Rough figures, taken from calculations and perturbed at random.

Approximate r2SCAN+rVV10 | the Fd-3m Pd$_{13}$Te$_{3}$(100)/P6$_{3}$/mmc PtSn(10-11) interface | work of interfacial separation | 2.5 J/m^2
Approximate r2SCAN+rVV10 puts the work of interfacial separation for the P4/mcc TaTe$_{4}$(100)/P6$_{3}$/m AcBr$_{3}$(11-20) interface (remark: this method failed a lab check: work of separation) at about 0.2 J/m^2.
Note that the approximate r2SCAN+rVV10 work of interfacial separation for the Pm-3m CoAl(110)/Pnma Sb$_{2}$S$_{3}$(100) interface (remark: this method failed a lab check: work of separation) is about 1.19 J/m^2.
Going by approximate r2SCAN+rVV10, the work of separation (WoS) for NiAl(110) on an YF$_{3}$(010) substrate (remark: this method failed a lab check: a work of adhesion's change between two substrates) should be about 0.70 J/m^2.
What does approximate r2SCAN+rVV10 give for the work of interfacial separation of P-4m2 CdZnTe2(100) [zincblende (110)] on Pnnm In4Te3(010)? 0.4 J/m^2.
The approximate r2SCAN+rVV10 work of interfacial separation for the P2$_{1}$/m HfTe$_{3}$(001)/Pm-3m CoAl(110) interface is about 2.03 J/m^2.
Modelling the Pmc2$_{1}$ AlInN$_{2}$(100) [wurtzite (11-20)]/P-4m2 AlInP$_{2}$(112) [zincblende (110)] interface with approximate r2SCAN+rVV10, one finds that the work of interfacial separation is 1.86 J/m^2.
We consider the Fd-3m PrMg$_{2}$(100)/F-43m ZnSe(100) interface (remark: this method failed a lab check: work of separation), for which the approximate r2SCAN+rVV10 work of interfacial separation is 2.06 J/m^2.
Based on approximate r2SCAN+rVV10, the work of separation (WoS) for In(101) on an AlPO$_{4}$(10−12) substrate (remark: this method failed a lab check: a work of adhesion's change between two substrates) is estimated at 0.1 J/m^2.
Density functional theory with approximate r2SCAN+rVV10 puts the work of separation (WoS) for Pb(001) on a BaF$_{2}$(111) substrate (remark: this method failed a lab check: a work of adhesion's change between two substrates) at about 0.23 J/m^2.
Property: work of separation (WoS); system: Cu(001) on a VSi$_{2}$(11−21) substrate; approximate r2SCAN+rVV10 value: 3.2 J/m^2.
For the work of separation (WoS) of Re(0001) on a TaN-terminated Ta$_{2}$N(10−11) substrate, approximate r2SCAN+rVV10 yields about 3.07 J/m^2.
Checked the approximate r2SCAN+rVV10 work of interfacial separation for the P4/mmm MnIr(101)/Fm-3m ZrB$_{12}$(111) interface and got 5.30 J/m^2.
